Rough figures, taken from calculations and perturbed at random.

Checked the approximate HSE06 hybrid DFT binding energy E$_b$ for neutral defects (positive = bound) for the Ga-Ga pair (Ga$_{Si}$–Ga$_{Si}$) in alpha-quartz silicon(IV) oxide (P3$_2$21, #154) and got 1.3 eV.
For a system consisting of the Cl-H pair (Cl$_{Te}$–H$_{i}$) in zinc-blende cadmium(II) telluride, the approximate HSE06 hybrid DFT binding energy E$_b$ for neutral defects (positive = bound) is 1.85 eV.
Estimated binding energy E$_b$ for neutral defects (positive = bound) for the vacancy-H pair (V$_{O}$–H$_{i}$) in α-quartz silicon(IV) oxide (P3$_2$21, #154) (approximate HSE06 hybrid DFT): 1.25 eV.
Estimated binding energy E$_b$ for neutral defects (positive = bound) for the Ga-N pair (Ga$_{Zr}$–N$_{O}$) in monoclinic zirconium(IV) oxide (P2$_1$/c, #14) (approximate HSE06 hybrid DFT): 2.17 eV.
Modelling the Si-Ti pair (Si$_{Hf}$–Ti$_{Hf}$) in baddeleyite-type hafnium(IV) oxide with approximate HSE06 hybrid DFT, one finds that the binding energy E$_b$ for neutral defects (positive = bound) is about -0.13 eV.
Approximate HSE06 hybrid DFT | Be on Al's site next to Zn on Al's site in wurtzite AlN (P63mc) | binding energy E$_b$ for neutral defects (positive = bound) | about 0.13 eV
[approximate HSE06 hybrid DFT] The binding energy E$_b$ for neutral defects (positive = bound) for a vacancy of O next to interstitial H in wurtzite ZnO (P63mc) (remark: the atom fills the vacancy) is about 1.30 eV.
What does approximate HSE06 hybrid DFT give for the binding energy E$_b$ for neutral defects (positive = bound) of the Ge-Ge pair (Ge$_{Ga}$–Ge$_{Ga}$) in beta-gallium sesquioxide (C2/m, #12)? -0.04 eV.
Next is the Al-Ga pair (Al$_{Mg}$–Ga$_{Mg}$) in periclase (magnesium monoxide), where approximate HSE06 hybrid DFT puts the binding energy E$_b$ for neutral defects (positive = bound) at about 1.56 eV.
For Sc on Hf's site next to interstitial H in HfO2 (Pca21), the binding energy E$_b$ for neutral defects (positive = bound) at the approximate HSE06 hybrid DFT level of theory is 5.27 eV.
Density functional theory with approximate HSE06 hybrid DFT puts the binding energy E$_b$ for neutral defects (positive = bound) for the Na-vacancy pair (Na$_{Zn}$–V$_{Zn}$) in zinc-blende ZnS (F$\bar{4}$3m, #216) (remark: the host may rearrange around Na_Zn–v_Zn(0); Na_Zn–v_Zn can rearrange into a lower defect) at about 1.22 eV.
Within the approximate HSE06 hybrid DFT approximation, the binding energy E$_b$ for neutral defects (positive = bound) for La on Hf's site next to Ta on Hf's site in HfO2 (Pca21) takes the value 3.91 eV.
When the vacancy-H pair (V$_{Hf}$–H$_{i}$) in monoclinic hafnium(IV) oxide (remark: the host may rearrange around v_Hf–H_i(0); the host may rearrange around v_Hf(0)) is treated with approximate HSE06 hybrid DFT, the binding energy E$_b$ for neutral defects (positive = bound) is about 5.3 eV.
